Within ML-r2SCAN shifted to the HSE06 gap + SOC, orthorhombic F7 Li3 Mg2 (Cmc2_1) is found to have a refractive index at long wavelengths of 1.393.
Cu6IrO8Cl (Fm-3m) was studied in ML-r2SCAN+U, where its log moment slope with log volume equals 0.20.
Sr2Pt5Ga4 (Fmmm) was studied in ML-r2SCAN, where its rms Fermi velocity equals 5.77 ×10⁵ m/s.
Within ML-DD-RSH-CAM, Eu substituting for Na (EuNa) in monoclinic B1 Na1 P2 Rb2 (C2/m) (remark: further charges may be stable) is found to have a transition level below conduction band (+1/0) of 1.15 eV.
Within ML-r2SCAN, monoclinic Li2 Sb1 Sc8 (C2/m) is found to have a colour CIELAB (L*) of 76.5.
Within ML-r2SCAN, tetragonal Fe2 K1 S2 (I4/mmm) is found to have a bulk over shear modulus of 1.63.
EuVO3 (Pm-3m) was studied in ML-r2SCAN+U, where its spin polarisation at Fermi level equals 100 %.
Within ML-r2SCAN, orthorhombic Ge1 La6 Si5 (Cmmm) is found to have a daylight through a 10 nm film of 28.5 %.
C15H15BrN2O3 (P-1) was studied in ML-r2SCAN+rVV10, where its longitudinal sound speed equals 3.48 km/s.
rhombohedral Ag1 O2 Tm1 (R-3m) (absolute temperature 300 K) was studied in ML-r2SCAN+rVV10, where its isochoric heat capacity equals 2.22 MJ/(m³ K).
Within ML-r2SCAN, monoclinic Mg1 Pd1 Zn2 (C2/m) is found to have an interband ε2 (1 eV) of 28.5.
Within ML-r2SCAN, rhombohedral Cu5 Pd5 Pt2 (R3m) is found to have a sunlight absorbed by an opaque piece of 29.7 %.